These calculated values have been blurred a little, so none is exact.

The entry for As on Si's site next to As on Si's site in 4H-SiC (P63mc) (remark: a level of As_Si–As_Si(0) may be missing) records the approximate HSE06 binding energy of the complex (n-type limit, EF = Ec, positive means attraction) as 0.07 eV.
We report the approximate PBE0 binding energy of the complex (Ga_Al× + Ga_Al× ⇌ (Ga_Al–Ga_Al)×, positive means attraction) for Ga_Al-Ga_Al in alpha-alumina (R-3c, No. 167) as 0.0 eV.
Within the approximate PBE0 approximation, the binding energy of the complex (C_Si′′ + Fᵢ′ ⇌ (C_Si–Fᵢ)′′′, positive means attraction) for Fᵢ-C_Si in α-quartz silica (remark: some electrons of C_Si–F_i(-3) may be the host's own; C_Si–F_i(-3) may not be converged; C_Si–F_i can rearrange into a lower defect; some electrons of C_Si(-2) may be the host's own; the host may rearrange around C_Si(-2); F_i can rearrange into a lower defect) takes the value about -0.98 eV.
With exchange and correlation described by approximate PBE0, the binding energy of the complex (Ge_In• + Zn_In× ⇌ (Ge_In–Zn_In)•, positive means attraction) for Zn_In-Ge_In in cubic indium oxide is -0.09 eV.
Next is Si_N-Al_Si in β-silicon nitride (P6₃/m, No. 176), where approximate HSE06 puts the binding energy of the complex (n-type limit, EF = Ec, positive means attraction) at about -1.52 eV.
The short answer is that the approximate PBE0 binding energy of the complex (O_N• + Ti_Al× ⇌ (O_N–Ti_Al)•, positive means attraction) for Ti_Al-O_N in w-aluminum nitride is about 0.2 eV.
The approximate r²SCAN value of the binding energy of the complex (Mg_Zr′ + Mg_Zr× ⇌ (Mg_Zr–Mg_Zr)′, positive means attraction) for Mg_Zr-Mg_Zr in monoclinic zirconia (P2₁/c, No. 14) (remark: the host may rearrange around Mg_Zr–Mg_Zr(-1)) is 1.18 eV.
